Machine-learning estimates, not calculations

Task: estimate the ML-predicted HSE06 result for the Li-Cu pair (Li<sub>i</sub>–Cu<sub>i</sub>) in baddeleyite-type HfO<sub>2</sub>.
Answer: binding energy (Cu<sub>i</sub><sup>••</sup> + Li<sub>i</sub><sup>•</sup> → (Cu<sub>i</sub>-Li<sub>i</sub>)<sup>•••</sup>, positive = bound) -0.28 eV